Compound, Method, Gibbs energy of GB segregation [eV]
Rh(Cr) alloy at 450 K, ML-DFT-r2SCAN, -0.11
Ru in an hcp Co matrix (T = 900 K), ML-DFT-r2SCAN, -0.20
Hg in Cu at 650 K, ML-DFT-r2SCAN, -0.52
Ir(Ca) alloy at 850 K, ML-DFT-r2SCAN, -1.47
Cu(Ti) alloy at 800 K, ML-DFT-r2SCAN, -0.42
Al(Rh) alloy at 400 K, ML-DFT-r2SCAN, -0.52
Pd(Se) alloy at 600 K, ML-DFT-r2SCAN, -0.73
Rh(Sr) alloy at 900 K, ML-DFT-r2SCAN, -1.80
Nb in Ru at 800 K, ML-DFT-r2SCAN, -0.32
Cu(Ca) alloy at 500 K, ML-DFT-r2SCAN, -1.39
Ru(B) alloy at 450 K, ML-DFT-r2SCAN, -1.70
Mo(Ba) alloy at 600 K, ML-DFT-r2SCAN, -2.54